BeSi34B2C36 (Cm, #8) by ML-r2SCAN meta-GGA => bulk modulus 229 GPa